Output of a DFT surrogate:

VCoGe(210) surface (Pnma)
functional: ML-RPBE
adsorption energy of H by RPBE: -0.74 eV

Nb6SnMo3C7 (C2/m), (001) surface
functional: ML-RPBE
adsorption energy of C by RPBE: 2.97 eV

Hf₂V₂C₃(100) surface (C2/m)
functional: an ML model of the study of adsorption in HSE06+D4 (starting from r2SCAN's structures)
adsorption energy of CO by HSE06+D4: -2.79 eV

TiNbNiAu (P4mm), (001) surface
functional: ML-RPBE
adsorption energy of H by RPBE: -0.21 eV